1. Cu6Zn3As4S12 [R3], P on S's site: ML-r2SCAN with HSE06 band edges (remark: further charges may be stable) (0/-) defect level above the top of the valence band 0.12 eV
2. β-Zr2N2S (0001)/rhombohedral Bi2Te2S (0001) heterostructure: ML-r2SCAN+rVV10 with HSE06 band edges VBO (Zr2N2S − Bi2Te2S) -0.18 eV
3. β-In0.5Al0.5GaO3/β-Ga1.25Al0.75O3 interface on a (−201) β-Ga2O3 substrate: an ML model of a dielectric-dependent hybrid with spin–orbit coupling (remark: this method failed a lab check) CBO (β-Al0.75Ga1.25O3 − β-Al0.5In0.5GaO3) 0.48 eV
4. In0.1875Al0.3125Ga0.5N/Ga0.25Al0.75N interface on a (0001) AlN substrate: ML-HSE06 with spin–orbit coupling (remark: this method failed a lab check) VBO (In0.1875Al0.3125Ga0.5N − Al0.75Ga0.25N) 0.72 eV
5. trigonal IrGe4 (0001) on an orthorhombic GdAlO3 (100) substrate: ML-r2SCAN+rVV10 with HSE06 band edges (remark: this method failed a lab check; 4f levels left out) n-type barrier height 2.76 eV
6. AuV2Se4 [Cm, #8], (010) surface: ML-r2SCAN+rVV10 electron work function 5.38 eV
7. LuOsO4 [C2/c, #15], (010) surface: an ML model of the study of adsorption in HSE06+D4 (starting from r2SCAN+rVV10's structures) H2O adsorption energy (HSE06+D4) -1.14 eV
8. a-HfO2 covered by Pt3Mo: ML-r2SCAN meta-GGA (remark: a learned potential made the glass; this method failed a lab check) effective work function of the metal on the dielectric 4.73 eV
9. Fm-3m Rh(111) on I4/m Zr5Te4(110): ML-r2SCAN+rVV10 (remark: this method failed a lab check) work of separation (WoS) 2.65 J/m^2
10. Li2ThS3 [C2/m, #12]: ML-evGW0 estimated E_g 4.15 eV
11. hexagonal Re (10-10) on a rhombohedral MoS2 (0001) substrate: ML-r2SCAN+rVV10 with HSE06 band edges (remark: this method failed a lab check) n-type barrier height 0.63 eV
12. YSc2In3Se6 [C2/m], Eu on Y's site: ML-HSE06 hybrid DFT (remark: further charges may be stable) (+/0) defect level above the top of the valence band 0.01 eV
13. LiV2O2F [P-3m1]: ML-r2SCAN+U valence-band hole effective mass 7.4 m0
14. strontium zinc oxide [P3_121, #152], vacancy-mediated Zn self-diffusion, ion charge: 2, path: the easiest: ML-r2SCAN on a learned potential's paths diffusion barrier 1.78 eV
15. VPdCo2 [R-3m, #166]: ML-r2SCAN meta-GGA unscreened plasma frequency 3.07 eV
16. MnIrPdAl [I-4m2], (100) surface: ML-r2SCAN meta-GGA electron work function 4.66 eV
17. La6SeO12 [R-3, #148]: ML-HSE06 hybrid DFT estimated E_g 3.60 eV
18. SrLiB3PS7 [Cc, #9]: ML-r2SCAN meta-GGA valence-band hole effective mass 6.3 m0
19. Ga0.0625In0.9375As/Al0.8125In0.1875As interface on a (001) InP substrate: ML-HSE06 with spin–orbit coupling (remark: this method failed a lab check) VBO (In0.9375Ga0.0625As − In0.1875Al0.8125As) 0.46 eV
20. a-SiO2-BaO-WO3 (24 mol% BaO and 9 mol% WO3, balance SiO2): ML-r2SCAN meta-GGA (remark: a learned potential made the glass) ε(0) 7.21
21. a-Si0.82Sn0.18O1.83N0.12: ML-r2SCAN meta-GGA (remark: a learned potential made the glass) ε(0) 5.32
22. KTaO3 (110)/Al (001) interface: ML-r2SCAN+rVV10 with HSE06 band edges n-type barrier height -0.55 eV
23. Ac4AsS3 [R-3m, #166]: ML-r2SCAN meta-GGA G 38.8 GPa
24. Cs7Au5O2 [Immm, #71]: ML-r2SCANh ε_s 9.0